# Surrogate-model predictions for known or invented materials

At the ML-r2SCAN level, a neutral v_Mn center in PaMn2 (space group Fd-3m, cubic) (under manganese-rich conditions) shows a defect formation enthalpy ΔH_f of 1.7 eV.
According to ML-r2SCAN+rVV10, a neutral v_O center in Ba2Ca3CdCu6O12 (space group Pmn2_1, orthorhombic) (under oxygen-rich conditions) has a defect formation enthalpy ΔH_f of 1.9 eV.
At the ML-r2SCAN level, a neutral v_S center in Sr2MoS5 (space group Pnma, orthorhombic) (under sulfur-rich conditions) shows a defect formation enthalpy ΔH_f of 1.1 eV.
At the ML-r2SCAN level, a neutral Pd vacancy in YPd2Si2 (space group I4/mmm) (Pd-rich) shows a defect formation enthalpy ΔH_f of 2.0 eV.
According to ML-r2SCAN, a neutral v_S center in Rb2Pt3S4 (space group Fddd, orthorhombic) (under sulfur-rich conditions) has a defect formation enthalpy ΔH_f of 2.6 eV.
At the ML-r2SCAN level, a neutral v_Ba center in Ba4LaNdO6 (space group Immm, orthorhombic) (under barium-rich conditions) shows a defect formation enthalpy ΔH_f of 0.9 eV.
At the ML-r2SCAN level, a neutral Ge vacancy in Bi2Ge2O7 (space group Fd-3m) (Ge-rich) shows a defect formation enthalpy ΔH_f of 8.5 eV.
At the ML-r2SCAN level, a neutral v_Si center in KAlSi (space group P4/nmm, tetragonal) (under silicon-rich conditions) shows a defect formation enthalpy ΔH_f of 1.6 eV.